README: all listed values are machine-learned estimates of what the stated method would give and should not be cited as calculations or measurements. Some random noise has been added.

The E$_b$ for neutral pair from neutral constituents (positive = bound) obtained with surrogate HSE06 hybrid DFT for the (Y$_\text{B}$–Ti$_\text{i}$) defect complex in zinc-blende boron nitride is about 1.1 eV.
With surrogate HSE06 hybrid DFT, the binding energy of the complex (neutral pair from neutral constituents, positive = bound) for an As substitutional on O complexed with an As substitutional on Ti in rutile TiO₂ is 1.8 eV.
Our surrogate HSE06 hybrid DFT estimate of the binding energy of the complex for neutral pair from neutral constituents (positive if bound) for the (La_B–Li_i) defect complex in cubic boron nitride (#216) is about 0.3 eV.
Surrogate HSE06 hybrid DFT | a zinc–niobium defect pair (Zn_{i}–Nb_{i}) in 4H-carborundum | pair binding energy (neutral defects, energy cost of separating the pair) | 1.6 eV
In surrogate HSE06 hybrid DFT, the binding energy Eb for neutral defects (positive if bound) associated with the As–N complex (As_Ga–Nᵢ) in monoclinic gallium oxide is about 3.2 eV.
System: the complex formed by substitutional silicon on the tin site and substitutional arsenic on the oxygen site (SiSn–AsO) in rutile tin dioxide (No. 136); functional: surrogate HSE06 hybrid DFT; complex binding energy for neutral pair from neutral constituents (positive means attraction): 1.04 eV.
In the surrogate HSE06 hybrid DFT description of a complex of a Pt interstitial defect and Si-site Ba in alpha-quartz SiO<sub>2</sub>, the binding energy E<sub>b</sub> (neutral pair from neutral constituents, positive if bound) is 7.6 eV.
If surrogate HSE06 hybrid DFT is used for the As–Bi complex (AsS–BiS) in zinc-blende ZnS (F-43m), the resulting E_bind (neutral pair from neutral constituents, positive if bound) is about 1.4 eV.
The binding energy for neutral pair from neutral constituents (energy cost of separating the pair) obtained with surrogate HSE06 hybrid DFT for an Y–F defect pair (Y_{Ti}–Fᵢ) in anatase TiO₂ (I4₁/amd) is 1.4 eV.
The association energy for neutral pair from neutral constituents (positive means attraction) that surrogate HSE06 hybrid DFT assigns to C on Ca's site next to Pd on Ca's site in CaF2 (Fm-3m) is about 1.4 eV.
Next is tin-site vanadium neighboring tin-site rhenium in rutile tin dioxide, where surrogate HSE06 hybrid DFT puts the pair binding energy for neutral defects (isolated defects minus complex) at 2.0 eV.
